Surrogate-model predictions for materials that may not exist.

Crystal & Space group & Functional & Remark & Result \\
\hline
GaAs0.3125Sb0.6875/In0.0625Ga0.9375Sb on In0.75Al0.25As(001) & - & ML-HSE06 + SOC & this method failed a lab check & valence band lineup (GaAs$_{0.3125}$Sb$_{0.6875}$ measured from In$_{0.0625}$Ga$_{0.9375}$Sb) -0.26 eV \\
Zr31MoN32 & Pm-3m & ML-r2SCAN meta-GGA & - & estimated energy band gap 0.00 eV \\